Within ML-RPBE, a (100) slab of LiRhZnSn (F4̄3m) is found to have an adsorption energy of S by RPBE of -1.47 eV.
Ca2Sn3In4 (I4mm) was studied in ML-r2SCAN, where its estimated band gap equals 0.00 eV.